To the reader: each result here is what a machine-learned model estimates the named functional would give, not a calculation or measurement. Some random noise has been added.

As for one Ga atom in place of a host Cu atom next to a single P atom replacing O in Cu2O, the binding energy (cost of moving the two defects far apart, all species neutral) with ML-predicted HSE06 comes out at 1.0 eV.
For reference, the ML-predicted HSE06 complex binding energy (sum of the two neutral formation energies minus that of the neutral pair) for a vacant Mo site next to a single Fe atom replacing Mo in monolayer MoSe2 is 1.32 eV.
Our ML-predicted HSE06 estimate of the binding energy (neutral pair relative to its separate neutral parts, positive if bound) for the Au_i defect trapped at a vacancy on the Ga sublattice in β-Ga2O3 is 6.3 eV.
The pair binding energy (neutral charge states, negative if unbound) for vanadium on the W sublattice next to a vacancy on the W sublattice in bulk 2H-WS2, according to ML-predicted HSE06, is 0.0 eV.
The ML-predicted HSE06 prediction for the defect-pair binding energy (all species neutral, positive for attraction) of the first-neighbour pair formed by Mg on the Ga sublattice and one Mn atom in an interstitial position in InGaAs2 is 1.4 eV.
Using ML-predicted HSE06, we find that the neutral-pair binding energy (positive when the pair is more stable than its separate neutral parts) for As at a site normally held by Ti as a nearest neighbour of the Cu_i defect in anatase TiO2 is 0.4 eV.
We consider the P_O substitutional defect adjacent to the Li interstitial in bixbyite Sc2O3, for which the ML-predicted HSE06 neutral complex binding energy is 2.8 eV.
The neutral complex binding energy for the S_F substitutional defect in the first coordination shell of substitutional As on the Ca site in fluorite CaF2, according to ML-predicted HSE06, is 6.07 eV.
With the ML-predicted HSE06 functional, the binding energy (cost of moving the two defects far apart, all species neutral) for the Zr interstitial trapped at a vacancy on the P sublattice in zinc-blende InP works out to 1.6 eV.
Note on ZrSiO4 (I41/amd) with the N_O substitutional defect sitting right next to one Fe atom in an interstitial position: binding energy (drop in energy from two distant neutral defects to one neutral pair) with ML-predicted HSE06 is about 4.60 eV.
Q: What is the ML-predicted HSE06 pair dissociation energy (energy needed to split the neutral pair into isolated neutral defects) for the nearest-neighbour configuration of one Cl atom in place of a host O atom and the Bi_O substitutional defect in SnO (P4/nmm)? A: 0.80 eV.
ML-predicted HSE06 predicts the binding energy (separated minus paired, all defects neutral) for a complex of the P_Te substitutional defect and Bi occupying one Te site at nearest-neighbour separation in ZnTe to be 0.5 eV.
For a system consisting of H on the O sublattice and a single S interstitial on neighbouring sites in rutile GeO2, the ML-predicted HSE06 binding energy (cost of moving the two defects far apart, all species neutral) is about 3.5 eV.
Next is substitutional Si on the Se site as a nearest neighbour of an added Pd atom on top of the layer in monolayer MoSe2 (remark: all defects neutral), where ML-predicted HSE06 puts the pair binding energy at 2.29 eV.
System: a defect pair in bulk 2H-MoS2 with the Hf interstitial next to the Ag_i defect; functional: ML-predicted HSE06; pairing energy (isolated neutral defects minus neutral pair, positive if bound): 0.14 eV.
In the ML-predicted HSE06 description of a vacancy left by a missing Mo atom and Mn substituting for Te on neighbouring sites in monolayer MoTe2, the binding energy (neutral pair relative to its separate neutral parts, positive if bound) is 2.6 eV.
Q: What is the ML-predicted HSE06 neutral-pair binding energy for the Te_S substitutional defect next to a single Mo interstitial in WS2 (P63/mmc)? A: 1.9 eV.
